# Surrogate-model predictions for materials that may not exist (not simulated directly)

Formula; Symmetry; Case; Method; Result
lucabindiite (As4ClKO6); -; T/K = 300; ML-r²SCAN+rVV10; lattice contribution to thermal conductivity in the isotopically pure limit 3.08 W m⁻¹ K⁻¹
tetragonal Be4CaS5; I-4; temperature: 300; ML-r²SCAN+rVV10; κ_L (avg., isotopically pure, 300 K, r2SCAN-BTE) 8.1 W m⁻¹ K⁻¹
rhombohedral Li4MgN6Zr3; R-3m; T/K = 300; ML-r²SCAN; lattice contribution to thermal conductivity in the isotopically pure limit 10.0 W m⁻¹ K⁻¹
HfH9C6N5; P42mc; -; ML-r²SCAN; κ_L (avg., isotopically pure, 300 K, r2SCAN-BTE) 1.14 W m⁻¹ K⁻¹
monoclinic O9Ta2Ti2; C2/m; temperature: 300; ML-r²SCAN; κ_L (avg., isotopically pure, 300 K, r2SCAN-BTE) 6.2 W m⁻¹ K⁻¹
tetragonal sodium permanganate; I4_1/a; -; ML-r²SCAN; κ_L (avg., isotopically pure, 300 K, r2SCAN-BTE) 1.07 W m⁻¹ K⁻¹
InCuSi2Se2O4; I-4; -; ML-r²SCAN+rVV10; κ_L (avg., isotopically pure, 300 K, r2SCAN-BTE) 1.37 W m⁻¹ K⁻¹
tetragonal zinc tin phosphide; I-42d; temperature: 300; ML-r²SCAN; κ_L (avg., isotopically pure, 300 K, r2SCAN-BTE) 45 W m⁻¹ K⁻¹
monoclinic K2S3SbSe2V; C2/c; T/K = 300; ML-r²SCAN+rVV10; lattice contribution to thermal conductivity in the isotopically pure limit 0.43 W m⁻¹ K⁻¹
tetragonal silver aluminium sulfide; I-42d; T/K = 300; ML-r²SCAN+rVV10; lattice contribution to thermal conductivity in the isotopically pure limit 1.04 W m⁻¹ K⁻¹
monoclinic Ge2Se5; P2/c; T/K = 300; ML-r²SCAN+rVV10; lattice contribution to thermal conductivity in the isotopically pure limit 1.04 W m⁻¹ K⁻¹
Li8Te3S; P21/c; at 300 K; ML-r²SCAN; lattice contribution to thermal conductivity in the isotopically pure limit 1.49 W m⁻¹ K⁻¹